## Ag$_{2}$ZnGeBr$_{6}$ (space group P1)
ML-r2SCAN+SOC results
spin splitting of the conduction band: 12 meV

## C$_{12}$H$_{20}$O$_{5}$ (space group C2)
ML-r2SCAN+SOC results
spin splitting of the conduction band: 0 meV

## SiAs$_{2}$O$_{7}$ (space group P6$_{3}$/m)
ML-r2SCAN+SOC results
spin splitting of the conduction band: 0 meV

## La$_{3}$Ga$_{5}$O$_{12}$ (space group Ia-3d)
ML-r2SCAN+SOC results
spin splitting of the conduction band: 0 meV

## SrCu2SiSe4 (space group I-42m)
ML-r2SCAN+SOC results
spin splitting of the conduction band: 0 meV

## CsNa$_{2}$BiF$_{6}$ (space group R3)
ML-r2SCAN+SOC results
spin splitting of the conduction band: 43 meV

## Ba$_{2}$Hf$_{7}$O$_{16}$ (space group R-3)
ML-r2SCAN+SOC results
spin splitting of the conduction band: 0 meV

## AlCd3B15Se19 (space group Fmm2)
ML-r2SCAN+SOC results
spin splitting of the conduction band: 0 meV

## Ag2HfF6 (space group P42/mnm)
ML-r2SCAN+SOC results
spin splitting of the conduction band: 0 meV

## Na$_{2}$Ag$_{2}$RhF$_{7}$ (space group F-43m)
ML-r2SCAN+SOC results
spin splitting of the conduction band: 0 meV

## Na6Ag2PdI8Br2 (space group Pmn21)
ML-r2SCAN+SOC results
spin splitting of the conduction band: 0 meV

## BaGaNbO$_{5}$ (space group P2$_{1}$)
ML-r2SCAN+SOC results
spin splitting of the conduction band: 0 meV

## Cs3NaW2O8 (space group P-3m1)
ML-r2SCAN+SOC results
spin splitting of the conduction band: 0 meV

## AgC3N3H4Cl (space group P-1)
ML-r2SCAN+SOC results
spin splitting of the conduction band: 0 meV

## TlNbO$_{3}$ (space group P2$_{1}$/c)
ML-r2SCAN+SOC results
spin splitting of the conduction band: 0 meV

## KSrN (space group Pmmn)
ML-r2SCAN+SOC results
spin splitting of the conduction band: 0 meV

## CsBi$_{2}$Cl$_{7}$ (space group Cmmm)
ML-r2SCAN+SOC results
spin splitting of the conduction band: 0 meV

## Ca$_{2}$ScGaS$_{5}$ (space group Cmc2$_{1}$)
ML-r2SCAN+SOC results
spin splitting of the conduction band: 0 meV

## SrGe$_{7}$Te$_{8}$ (space group R3m)
ML-r2SCAN+SOC results
spin splitting of the conduction band: 24 meV

## K$_{6}$Na$_{3}$InSb$_{4}$ (space group C2)
ML-r2SCAN+SOC results
spin splitting of the conduction band: 0 meV

## LuO(OH) (space group P-3m1)
ML-r2SCAN+SOC results
spin splitting of the conduction band: 0 meV

## RbHg2AlCl4 (space group No. 1)
ML-r2SCAN+SOC results
spin splitting of the conduction band: 10 meV

## Tl$_{4}$SiSe$_{4}$ (space group C2/c)
ML-r2SCAN+SOC results
spin splitting of the conduction band: 0 meV

## GaSnO(BO$_{3}$) (space group Pnma)
ML-r2SCAN+SOC results
spin splitting of the conduction band: 0 meV